## CuGa3P2Te2 [P-4m2], P vacancy
ML-HSE results
remark: further charges may be stable
(+1/0) donor level above the valence band: 0.3 eV

## KBS4O14 [Cc], interstitial K (K_i)
ML-DD-RSH-CAM results
remark: further charges may be stable
(+1/0) donor level above the valence band: 8.3 eV